ML estimates for possibly hypothetical materials (not simulated directly).

Calculations on CdTe/MgS0.0625Te0.9375 on CdTe(001) with ML-HSE06 + spin-orbit coupling (remark: this method failed a lab check) yield a barrier height for holes going from the first layer to the second layer of 0.6 eV. With ML-HSE06 + spin-orbit coupling, we obtain for the AlP/Si0.90625Ge0.09375 heterojunction (substrate: GaP(110)) (remark: this method failed a lab check) a barrier height for holes going from the first layer to the second layer of -1.0 eV. Calculations on the In0.8125Ga0.1875As0.6875P0.3125/InAs heterojunction (substrate: GaAs(001)) with ML-HSE06 + spin-orbit coupling (remark: this method failed a lab check) yield a barrier height for holes going from the first layer to the second layer of -0.2 eV. Calculations on the In0.8125Al0.1875As/ZnS0.75Te0.25 heterojunction (substrate: ZnSe(110)) with ML-HSE06 + spin-orbit coupling (remark: this method failed a lab check) yield a barrier height for holes going from the first layer to the second layer of 1.0 eV. With ML-HSE06 + spin-orbit coupling, we obtain for the Al0.75Ga0.25As0.375P0.625/Al0.0625Ga0.9375As heterojunction (substrate: GaAs(001)) (remark: this method failed a lab check) a barrier height for holes going from the first layer to the second layer of -0.6 eV. Calculations on the In0.5Ga0.5As0.9375P0.0625/Hg0.125Mg0.875Se heterojunction (substrate: Si0.28125Ge0.71875(001)) with ML-HSE06 + spin-orbit coupling (remark: this method failed a lab check) yield a barrier height for holes going from the first layer to the second layer of 1.5 eV. With ML-HSE06 + spin-orbit coupling, we obtain for the GaP0.5Sb0.5/In0.3125Ga0.6875P heterojunction (substrate: GaAs(110)) (remark: this method failed a lab check) a barrier height for holes going from the first layer to the second layer of 0.8 eV. Calculations on In0.1875Al0.3125Ga0.5As0.375P0.625/AlAs on GaAs(001) with ML-HSE06 + spin-orbit coupling (remark: this method failed a lab check) yield a barrier height for holes going from the first layer to the second layer of 0.2 eV.